Surrogate-model predictions

Formula	Theory	Remark	Result
YCu5(10-10)/Ba2OTe(001) interface	estimated r2SCAN+rVV10	this method failed a lab check: work of separation	separation work 0.88 J/m2
Nb2AlC(10-10)/DyH2(111) interface	estimated r2SCAN+rVV10	-	separation work 1.68 J/m2
Pt(001)/rock salt-structured NbN(110)	estimated r2SCAN+rVV10	this method has passed no lab check, and failed one on pairs that react	ideal work of separation (W_sep) 4.03 J/m2
Ta2B(001)/Ba2SnO4(001) interface	estimated r2SCAN+rVV10	this method failed a lab check: work of separation	separation work 0.99 J/m2
I4/mmm In(101) on Ibam SiSe2(010)	estimated r2SCAN+rVV10	this method failed a lab check: work of separation	separation work 0.26 J/m2
La(001) on MoSi2(001) (molybdenum disilicide structure)	estimated r2SCAN+rVV10	this method has passed no lab check, and failed one on pairs that react	ideal work of separation (W_sep) 3.22 J/m2
HgIn(10-14)/NbGa3(101) interface	estimated r2SCAN+rVV10	-	separation work 1.93 J/m2
Ti2N(110)/ZrGeO4(112) interface	estimated r2SCAN+rVV10	this method failed a lab check: work of separation	separation work 3.63 J/m2
Ca(111)/C40-structured TaSi2(0001)	estimated r2SCAN+rVV10	this method has passed no lab check, and failed one on pairs that react	ideal work of separation (W_sep) 2.41 J/m2
R-3m As(0001) on Fm-3m Al(111)	estimated r2SCAN+rVV10	-	separation work 0.63 J/m2
YGe3(010)/Bi2In4S9(100) interface	estimated r2SCAN+rVV10	this method failed a lab check: work of separation	separation work 1.44 J/m2
Ti2O(0001)/Ta(110) interface	estimated r2SCAN+rVV10	-	separation work 4.7 J/m2